Calculated results with some random noise added

approximate DFT-HSE06 run on MgO (Fm-3m), N on O's site next to Na on Mg's site finished: charge-state transition level (1−/2−) referenced to the VBM = 3.45 eV
approximate DFT-HSE06 run on IGZO (#10), substitutional Al impurity at the Ga site paired with a substitutional Al impurity at the Zn site (AlGa–AlZn), an ordered alloy finished: E_bind (neutral pair from neutral constituents, energy released on pairing) = -0.03 eV
approximate DFT-HSE06 run on monoclinic HfO2 (P21/c), Si on Hf's site next to Zr on Hf's site finished: charge-state transition level (1+/0) referenced to the VBM = 0.85 eV
approximate DFT-HSE06 run on calcium fluoride (#225), substitutional Na impurity at the Ca site paired with a substitutional Y impurity at the Ca site (NaCa–YCa) finished: E_bind (Na_Ca⁰ + Y_Ca¹⁺ ⇌ (Na_Ca–Y_Ca)¹⁺, energy released on pairing) = -0.23 eV
approximate DFT-HSE06 run on theta-alumina (#12), substitutional Mg impurity at the Al site paired with an interstitial H atom (Mg_Al–Hᵢ) finished: charge-state transition level (0/2−) referenced to the VBM = 4.92 eV
approximate DFT-HSE06 run on 2H-tungsten diselenide, substitutional Nb impurity at the W site paired with a W vacancy (NbW–VW) finished: E_bind (Nb_W¹⁻ + V_W²⁻ ⇌ (Nb_W–V_W)³⁻, energy released on pairing) = -0.25 eV
approximate DFT-HSE06 run on bixbyite indium oxide (#206), substitutional Al impurity at the In site paired with a substitutional N impurity at the O site (AlIn–NO) (remark: the host may rearrange around Al_In–N_O(+4)) finished: E_bind (Al_In⁰ + N_O⁴⁺ ⇌ (Al_In–N_O)⁴⁺, energy released on pairing) = 0.84 eV
approximate DFT-HSE06 run on alpha-gallium nitride, substitutional C impurity at the N site paired with a substitutional C impurity at the N site (CN–CN) finished: E_bind (C_N¹⁺ + C_N¹⁺ ⇌ (C_N–C_N)²⁺, energy released on pairing) = 2.8 eV